A fitted model's guesses:

compound; method; remark; dielectric constant κ (static)
amorphous Bi0.52La0.48O1.15N0.24; ML-DFT (r2SCAN); a learned potential made the glass; 24.1
amorphous GeO2-SiO2 (47 mol% SiO2, balance GeO2); ML-DFT (r2SCAN); a learned potential made the glass; 4.65